Neural-network predictions for known or invented materials (not simulated directly).

[an ML model of a dielectric-dependent hybrid+SOC] Ba0.5Sr0.5Hf0.75Ti0.25O3/Ba0.5Sr0.5GeO3 on PbTiO3(001) (remark: this method failed a lab check): hole barrier from the first layer into the second = -0.45 eV
[an ML model of a dielectric-dependent hybrid+SOC] K0.5Ag0.5NbO3/PbHf0.5Ti0.5O3 (substrate: KTaO3(001)) (remark: this method failed a lab check): hole barrier from the first layer into the second = -0.60 eV
[an ML model of a dielectric-dependent hybrid+SOC] LaAl0.75Lu0.25O3/SrSnO3 (substrate: SrTiO3(001)) (remark: this method failed a lab check): hole barrier from the first layer into the second = 0.99 eV
[an ML model of a dielectric-dependent hybrid+SOC] β-Al0.25In0.25Ga1.5O3/β-In0.25Ga1.75O3 (substrate: β-Al0.5Ga1.5O3(001)) (remark: this method failed a lab check): hole barrier from the first layer into the second = 0.00 eV
[an ML model of a dielectric-dependent hybrid+SOC] β-Al1.25In0.5Ga0.25O3/β-Ga2O3 (substrate: β-Al1.25Ga0.75O3(001)) (remark: this method failed a lab check): hole barrier from the first layer into the second = -0.01 eV
[an ML model of a dielectric-dependent hybrid+SOC] β-Al1.5In0.5O3/β-Al0.5In0.5GaO3 (substrate: β-Ga2O3(010)) (remark: this method failed a lab check): hole barrier from the first layer into the second = -0.44 eV
[an ML model of a dielectric-dependent hybrid+SOC] CaZr0.5Sn0.5O3/KTa0.5Nb0.5O3 (substrate: YInO3(001)) (remark: this method failed a lab check): hole barrier from the first layer into the second = -0.65 eV
[an ML model of a dielectric-dependent hybrid+SOC] β-Al0.25In0.25Ga1.5O3/β-Al1.5Ga0.5O3 on β-Ga2O3(010) (remark: this method failed a lab check): hole barrier from the first layer into the second = 0.14 eV
[an ML model of a dielectric-dependent hybrid+SOC] β-Al0.75Ga1.25O3/β-Al1.25Ga0.75O3 (substrate: β-Al0.5Ga1.5O3(−201)) (remark: this method failed a lab check): hole barrier from the first layer into the second = 0.17 eV
[an ML model of a dielectric-dependent hybrid+SOC] β-Al0.25In0.25Ga1.5O3/β-Al2O3 on β-Al1.25In0.5Ga0.25O3(−201) (remark: this method failed a lab check): hole barrier from the first layer into the second = 0.52 eV
[an ML model of a dielectric-dependent hybrid+SOC] PbHf0.75Sn0.25O3/KNbO3 (substrate: NdScO3(001)) (remark: this method failed a lab check): hole barrier from the first layer into the second = 0.62 eV
[an ML model of a dielectric-dependent hybrid+SOC] Sr0.5Ca0.5TiO3/NaNbO3 on KTaO3(001) (remark: this method failed a lab check): hole barrier from the first layer into the second = 0.11 eV